crystal & symmetry & case & functional & remark & result \\
\hline
Li3UBr6 & Cmcm & - & ML-HSE06 & - & formation energy -1.75 eV/atom \\
Ba$_3$Fe$_3$TaSi$_2$O$_{14}$ & P321 & - & ML-HSE06 & - & electronic permittivity 3.52 \\
Cu$_4$TiSe$_4$ & P-43m & - & ML-r²SCAN & - & mean electron effective mass 1.49 m_e \\
Si–Al–O–N glass (32.6 at.% Si, 5.3 at.% Al, 39.7 at.% O and 22.3 at.% N) & - & - & an ML model of a learned potential & - & density 2.64 g/cm³ \\
Y3AuO6 & P2/m & (001) surface, from the bulk band edges & ML-r²SCAN & - & ionization energy 6.16 eV \\
(01-12) NaMg$_4$P$_3$ surface & R-3m & from the bulk band edges & ML-HSE06 & - & ionization energy 4.21 eV \\
K3Ba2Mg3In17 & P2/m & - & ML-r²SCAN & - & estimated band gap 0.00 eV \\
Li$_5$In$_2$C$_{12}$ & P-3m1 & - & ML-r2SCAN+rVV10 & - & shear modulus 66 GPa \\
cubic LaRh$_2$(100)/orthorhombic GeSe(100) & - & - & ML-r2SCAN+rVV10 & this method failed a lab check & work of separation 2.29 J/m² \\
Ba$_2$NiTeO$_6$ & Fm-3m & - & ML-HSE06 & - & electronic permittivity 4.07 \\
(100) MgRuSb surface & P4/nmm & - & ML-r2SCAN+rVV10 & - & surface energy 1.27 J/m2 \\
monolayer PbI2 on Ni(100) & - & - & ML-r2SCAN+rVV10 with HSE06 band edges & this method failed a lab check & electron barrier 1.00 eV \\
(010) Ag$_2$SrP$_2$O$_7$ surface & Pc & from the bulk band edges & ML-r²SCAN & - & ionization energy 6.40 eV \\
(100) YPtF$_7$ surface & P2$_1$/c & from the bulk band edges & ML-HSE06 & - & ionization energy 10.41 eV \\
Ra2SnF & P21/c & - & ML-r2SCAN+rVV10 & - & estimated band gap 0.31 eV \\
SrFeGe$_3$ & P4/n & - & ML-r²SCAN & - & plasma frequency 2.00 eV \\